Machine-learning estimates, not calculations

| Compound | Case | Method | Pairing energy (neutral defects, positive if bound) [eV] |
|---|---|---|---|
| gallium mononitride (GaN) | carbon-calcium pair (C$_{\mathrm{N}}$–Ca$_{\mathrm{Ga}}$) | ML-estimated HSE06 | 0.76 |